{"compound": "Hg2Ag2TeSeF2", "space_group": "P4mm", "method": "ML-r2SCAN", "static dielectric constant": 23.7}